{"formula": "amorphous HfO2 with a CoTi overlayer, with 4.5 interfacial O atoms per nm²", "xc": "ML-r²SCAN", "remark": "a learned potential made the glass", "unrelaxed work of separation [J/m²]": 3.73}
{"formula": "Al(001) on a rutile-type MgF2(101) substrate", "xc": "ML-r2SCAN+rVV10 with HSE06 band edges", "electron barrier [eV]": 2.68}
{"formula": "VB in contact with ZnO(000-1)", "xc": "ML-r²SCAN", "interface energy [J/m²]": 0.01}
{"formula": "NaLi7Tc4O18", "sg": "P21", "xc": "ML-G0W0 with spin-orbit coupling", "estimated band gap [eV]": 5.49}
{"formula": "P42/mnm TiO2(100) on Pbcn MgNb2O6(100)", "xc": "ML-r2SCAN+rVV10 with HSE06 band edges", "valence offset (film less substrate) [eV]": -0.49}
{"formula": "La3SbSe3", "sg": "R3c", "xc": "ML-r2SCAN+rVV10", "mean lattice thermal conductivity with one isotope of each element at 300 K by the Boltzmann equation in r2SCAN [W/(m K)]": 1.78}
{"formula": "IrO2(100) contact on MgTe(11-20)", "xc": "ML-r2SCAN+rVV10 with HSE06 band edges", "remark": "this method failed a lab check", "electron barrier [eV]": 2.24}
{"formula": "Li4Mg7H3N5", "sg": "I41/amd", "xc": "ML-r2SCAN, quasi-harmonic to first order", "mean linear thermal expansion at 300 K by r2SCAN [10⁻⁶/K]": 15.6}